Machine-learning estimates, not calculations

compound	functional	remark	interfacial work of separation [J/m^2]
rhombohedral NiS(11-20)/hexagonal MoTe2(0001) stack	ML-estimated r²SCAN+rVV10	this method failed a lab check: work of separation	0.42
Fm-3m TbAs(100) on P63/mmc Cd(0001)	ML-estimated r²SCAN+rVV10	-	0.83
I4/mmm Th2N2Te(101) on I222 Ag2BaSnS4(010)	ML-estimated r²SCAN+rVV10	-	0.63
Pnma Ca2Si(001) on P-3m1 AgScSe2(10-12)	ML-estimated r²SCAN+rVV10	-	1.24
Fm-3m Ir(110) on R-3m Sr2NI(10-11)	ML-estimated r²SCAN+rVV10	this method failed a lab check: work of separation	1.55
I41/a ZrGeO4(112) on R-3m RbDyO2(0001)	ML-estimated r²SCAN+rVV10	-	0.57
P6422 TaSi2(10-10) on I-43d Cu15Si4(110)	ML-estimated r²SCAN+rVV10	-	3.76
cubic BaNbO3(100)/orthorhombic CaAg(001) stack	ML-estimated r²SCAN+rVV10	-	1.58
Pt3Sn(111) on a Sr-terminated SrZrO3(010) substrate	ML-estimated r²SCAN+rVV10	this method failed a lab check: a work of adhesion's change between two substrates	1.15
AlB2-type ThNi2(10-10)/rock-salt KF(100) stack	ML-estimated r²SCAN+rVV10	this method failed a lab check: work of separation	0.44
orthorhombic CaBr2(100)/hexagonal MoS2(0001) stack	ML-estimated r²SCAN+rVV10	-	0.16
orthorhombic Pd3Te2(021)/cubic CdF2(111) stack	ML-estimated r²SCAN+rVV10	this method failed a lab check: work of separation	0.59